Estimates for ideal, clean interfaces

Crystal & Theory & Remark & W$_{sep}$ [J/m^2] \\
\hline
Fm-3m Fe3Al(100) on P63mc MoN(10-10) & surrogate r2SCAN+rVV10 & - & 4.3 \\
silicon nitride (10-10) [P6$_3$/m]/BaSiN$_2$(010) [Cmce] interface & surrogate r2SCAN+rVV10 & - & 2.32 \\
tantalum dioxide (110) [P4$_2$/mnm]/lanthanum oxybromide (001) [P4/nmm] interface & surrogate r2SCAN+rVV10 & this method failed a lab check: work of separation & 0.58 \\
Ti$_2$GaC(10-10) [P6$_3$/mmc]/SrBi$_2$O$_4$(100) [C2/m] interface & surrogate r2SCAN+rVV10 & this method failed a lab check: work of separation & 0.82 \\
cobalt(0001)/W-ended tungsten carbide-type tungsten carbide (0001) interface & surrogate r2SCAN+rVV10 & this method has passed no lab check, and failed one on pairs that react & 5.42 \\
magnesium sulfide (100) [Fm-3m]/YCuO$_2$(10-10) [P6$_3$/mmc] interface & surrogate r2SCAN+rVV10 & - & 1.43 \\
trimolybdenum silicide (111) [Pm-3n]/Zr$_3$Al$_3$C$_5$(0001) [P6$_3$/mmc] interface & surrogate r2SCAN+rVV10 & - & 3.64 \\
tantalum diantimonide (001) [C2/m]/yttrium disilicide (11-20) [P6/mmm] interface & surrogate r2SCAN+rVV10 & - & 2.21 \\
barium zinc oxysulfide (011) [Cmcm]/CaZn$_2$P$_2$(0001) [P-3m1] interface & surrogate r2SCAN+rVV10 & - & 0.81 \\
osmium(0001) [P6$_3$/mmc]/PdCoO$_2$(01-12) [R-3m] interface & surrogate r2SCAN+rVV10 & - & 3.07 \\
hafnium oxide (110) [Fm-3m]/barium hexafluorotitanate (01-12) [R-3m] interface & surrogate r2SCAN+rVV10 & - & 2.1 \\
P-3m1 Sc2C(0001) on Cm ScAl3N4(010) [wurtzite (11-20)] & surrogate r2SCAN+rVV10 & this method failed a lab check: work of separation & 2.26 \\
SrZn$_2$P$_2$(0001) [P-3m1]/indium monosulfide (010) [Pnnm] interface & surrogate r2SCAN+rVV10 & - & 0.73 \\
PdHg(101) [P4/mmm]/trinickel phosphide (101) [I-4] interface & surrogate r2SCAN+rVV10 & - & 2.58 \\
titanium trialuminide (101) [I4/mmm]/zirconium monosilicide (010) [Cmcm] interface & surrogate r2SCAN+rVV10 & - & 2.9 \\
titanium disilicide (001) [Fddd]/BaAgSb(11-20) [P6$_3$/mmc] interface & surrogate r2SCAN+rVV10 & this method failed a lab check: work of separation & 1.4 \\